La₀.₄₇Si₀.₄₄Sc₀.₀₉OxNy glass (N/(N+O) = 0.12)
functional: ML-HSE06 hybrid DFT
remark: a learned potential made the glass
predicted gap with tail states: 4.73 eV

Al₀.₄₇Si₀.₃₆La₀.₁₇O₁.₆₈ glass
functional: ML-HSE06 hybrid DFT
remark: a learned potential made the glass
predicted gap with tail states: 5.56 eV

As₅In₁₁S₇Te₇₇ glass
functional: ML-r2SCAN+D3
remark: a learned potential made the glass
predicted gap without tail states: 0.93 eV

amorphous Si21Se64Te15
functional: ML-HSE06 hybrid DFT
remark: a learned potential made the glass
predicted gap without tail states: 2.21 eV

Mg₀.₅₇Si₀.₃₉Sr₀.₀₄O₁.₃₉ glass
functional: ML-r2SCAN meta-GGA
remark: a learned potential made the glass
predicted gap with tail states: 4.17 eV

amorphous Al48Si38La14 oxynitride with 35% N
functional: ML-r2SCAN meta-GGA
remark: a learned potential made the glass
predicted gap with tail states: 3.15 eV

S₁₆Si₃₀Te₅₄ glass
functional: ML-HSE06 hybrid DFT
remark: a learned potential made the glass
predicted gap without tail states: 1.98 eV

amorphous As76Mo24 oxynitride with 12% N
functional: ML-HSE06 hybrid DFT
remark: a learned potential made the glass
predicted gap with tail states: 3.19 eV

S₈₈Tl₁₂ glass
functional: ML-r2SCAN+D3
remark: a learned potential made the glass
predicted gap without tail states: 1.79 eV

glassy As₁₅Ga₈₅
functional: ML-HSE06 hybrid DFT
remark: a learned potential made the glass
predicted gap without tail states: 1.93 eV

S₀.₆Ge₀.₂Se₀.₂ glass
functional: ML-HSE06 hybrid DFT
remark: a learned potential made the glass
predicted gap without tail states: 2.93 eV

Ge₆La₄Pd₉Te₈₁ glass
functional: ML-HSE06 hybrid DFT
remark: a learned potential made the glass
predicted gap without tail states: 1.31 eV

amorphous Si77Sc19Ti4 oxynitride with 27% N
functional: ML-HSE06 hybrid DFT
remark: a learned potential made the glass
predicted gap with tail states: 3.89 eV

S₇₂Si₂₈ glass
functional: ML-HSE06 hybrid DFT
remark: a learned potential made the glass
predicted gap without tail states: 3.84 eV

As₄₄S₅₆ glass
functional: ML-r2SCAN+D3
remark: a learned potential made the glass
predicted gap without tail states: 2.04 eV

Si₀.₆₉Y₀.₁₈La₀.₀₇Ti₀.₀₆O₁.₈₇₅ glass
functional: ML-r2SCAN meta-GGA
remark: a learned potential made the glass
predicted gap with tail states: 3.69 eV